Surrogate-model predictions

We ran ML-predicted DFT-r2SCAN on Cr migration by the interstitial mechanism in GeO2 in P3121 (α-quartz, charge 0) and found that its migration barrier is 0.99 eV.

When I on O's site next to Li on Si's site in alpha-quartz SiO2 in P3221 is calculated with surrogate DFT-HSE06 (remark: shallow levels aren't counted), the charge-state transition level (-2/-1) referenced to the VBM is 4.67 eV.